Estimates, from a fitted model

For each compound: ML-estimated fundamental gap [electron volts]; ML-estimated enthalpy of formation [eV/atom]; ML-estimated shear modulus μ [GPa]; ML-estimated Debye θ [K]; ML-estimated elastic modulus E [GPa]
Ti$_{0.48}$Sn$_{0.52}$PbO$_3$ is 3.20 -2.0 54 312 134
Cs$_2$I$_6$KSc is 2.99 -1.7 6.3 113 16.1
Pr$_4$S$_3$O$_4$ is 2.55 -3.1 41 319 106
SiB3AsO9 is 6.32 -2.4 45 568 112
Eu$_2$ZrCu$_2$WS$_9$ is 1.03 -1.3 27 252 70
NdCuTe$_{0.95}$Se$_{0.05}$O is 2.25 -2.0 32 240 81
Mo0.97Cr0.03Se2 (P63/mmc) is 1.40 -0.79 33 252 80
Cu$_2$Sn$_{0.61}$Si$_{0.39}$S$_3$ is 1.40 -0.48 29 305 77
Zr(SnO$_2$)$_2$ is 2.32 -2.4 24 278 63
Ag$_2$Te$_{0.3}$O$_{0.7}$ is 0.66 -0.25 16 159 43.9
TbSI is 3.37 -2.1 14 168 35.5
Ge$_{0.969}$Co$_{0.026}$Mo$_{0.002}$W$_{0.003}$O$_2$ is 4.30 -1.9 51 479 130
Y$_4$Os$_{0.9}$Ru$_{0.1}$Br$_4$ is 0.72 -1.5 19 205 50.1
BaMn$_4$Ag$_6$O$_{12}$ is 1.44 -1.4 35 291 93
Cs$_2$Hg$_3$(GeS$_4$)$_2$ is 2.80 -0.67 11 155 29.4
MgCu$_{0.4}$Ag$_{1.6}$GeS$_4$ is 2.56 -0.66 20 264 54
Ag$_3$Sb$_{0.26}$As$_{0.74}$S$_3$ is 2.00 -0.17 7.5 136 20.0
Bi$_{0.21}$Y$_{0.79}$VO$_4$ is 3.04 -2.9 45 415 119
Bi$_3$Se$_4$Br$_5$O$_{10}$ is 2.96 -0.9 15 181 36.6
Hf$_{0.04}$Cd$_{3.96}$Sb$_3$ is 0.49 -0.08 15 157 40.3
MgNb2Hg3O9 (Pm-3m) is 3.15 -1.9 45 300 119
Hg$_{2.85}$Ca$_{0.15}$PS$_4$Cl is 2.60 -0.47 14 168 36.6
Tl$_2$EuGeSe$_5$ (#14) is 1.29 -0.8 12 141 29.9
CsVWO$_6$ is 2.72 -2.3 29 281 75
Si$_{0.1}$B$_{0.9}$ (#166) is 1.92 -0.03 150 1119 351
CuFe0.98Mn0.02O2 is 1.30 -1.3 47 424 126
Ba2Te2NiSe6O (P-421m) is 1.19 -1.0 16 181 41.0
Nd$_3$ReO$_8$ (#11) is 1.91 -3.1 62 385 160
Sc$_3$Tl$_3$Ge$_2$Se$_8$ is 0.95 -1.1 25 207 62
Ag$_{0.2}$S$_2$SbTl$_{0.8}$ is 1.57 -0.32 12 162 29.2
Cs2AgBiBr5.64I0.36 is 2.19 -1.2 9 135 22.8
Fe$_2$CBr$_2$ is 2.04 -0.28 15 192 37.8